Machine-learning estimates for known or invented materials

| formula | theory | interfacial energy per unit area (γ<sub>int</sub>) [J m-2] |
|---|---|---|
| AuCu<sub>3</sub>–beryllium telluride (110) interface | ML-r²SCAN | 1.1 |
| tungsten disilicide–zinc selenide (110) interface | ML-r²SCAN | 2.1 |
| Ta2AlC on c-BN(001) | ML-r²SCAN | 3.1 |
| titanium monoselenide–diamond(110) interface | ML-r²SCAN | 3.7 |
| YCu<sub>2</sub>–zinc sulfide (110) interface | ML-r²SCAN | -1.4 |
| HfRh–gallium antimonide (110) interface | ML-r²SCAN | 0.3 |
| HfGe2 on c-BN(001) | ML-r²SCAN | 2.5 |
| YGa<sub>6</sub>–α-Ga<sub>2</sub>O<sub>3</sub>(0001) interface | ML-r²SCAN | -0.4 |